# Approximate values from a learned model

At the ML-DFT (r2SCAN) level, TaCu<sub>10</sub>RuO<sub>12</sub> (space group Cmmm) shows a bulk modulus of 147 GPa.
At the ML-DFT (r2SCAN) level, the (11-2) facet of YInBi<sub>2</sub> (space group P2<sub>1</sub>/m) shows a work function of 4.05 eV.
At the ML-r2SCAN with HSE06 band edges level, the Li self-interstitial in LiVTeO<sub>6</sub> (space group P-31c) (Δμ at the growth limit of lowest defect ΔH<sub>f</sub>) (remark: further charges may be stable) shows a formation energy with Fermi level in mid gap of -0.29 eV.
According to ML-DFT (r2SCAN), YIrTeS2 (space group No. 62) has an electronic permittivity of 13.6.
According to ML-HSE06 with spin–orbit coupling, GaSb<sub>0.3125</sub>As<sub>0.6875</sub>/Al<sub>0.6875</sub>Ga<sub>0.3125</sub>As<sub>0.75</sub>P<sub>0.25</sub> grown on InP(001) (remark: this method failed a lab check) has a hole barrier from the first layer into the second of 0.61 eV.
At the ML-r2SCAN+rVV10 level, melt-quenched amorphous Ti<sub>0.33</sub>Al<sub>0.25</sub>Si<sub>0.21</sub>Hf<sub>0.21</sub>O<sub>1.88</sub> (remark: a learned potential made the glass) shows a density of 4.64 g/cm³.
According to ML-DFT (r2SCAN), the (01-12) facet of SrBa<sub>2</sub>V<sub>2</sub>O<sub>8</sub> (space group R-3) (from the bulk band edges) has an ionization energy of 6.48 eV.
According to ML-r2SCAN+rVV10 with HSE06 band edges, CaO(100) on CaCd<sub>2</sub>As<sub>2</sub>(10-11) has a valence offset (film less substrate) of -2.54 eV.